ML-DFT-r2SCAN gives orthorhombic Ca3La9Te4C4 (#47) a reflectance at 450 nm of 29 %.